Estimates for ideal, clean interfaces

Formula, Functional, Remark, Work of separation [J/m²]
NdOCl(001)/InGaSb2(001) [zincblende (100)] stack, ML-r²SCAN+rVV10, -, 0.22
Au(111)/PbTi3O7(101) stack, ML-r²SCAN+rVV10, this method failed a lab check: work of separation, 0.61
HfRu(111)/TiW(111) [bcc (111)] stack, ML-r²SCAN+rVV10, -, 6.89
AgMg(110) coating on B-terminated Mo2B(001), ML-r²SCAN+rVV10, "this method has passed no lab check, and failed one on pairs that react", 2.67
C2/m CuAl(001) on I41/a SrMoO4(001), ML-r²SCAN+rVV10, this method failed a lab check: work of separation, 1.07
Zr2InN(0001)/ZrNi3(0001) stack, ML-r²SCAN+rVV10, -, 4.3
Co2MnSn(100)/Ni3S2(10-11) stack, ML-r²SCAN+rVV10, -, 3.11
P4/mmm TiAl(101) on Pm-3n Nb3Ge(111), ML-r²SCAN+rVV10, -, 3.35
CaSO4(001)/tetragonal HfO2(101) stack, ML-r²SCAN+rVV10, -, 0.9
Y2BiO2(103)/Hf2Si(101) stack, ML-r²SCAN+rVV10, -, 1.97
Y2C(0001)/HfSi(110) stack, ML-r²SCAN+rVV10, -, 2.12
Ti2N(110)/TiAlN2(001) [rock salt (100)] stack, ML-r²SCAN+rVV10, -, 3.61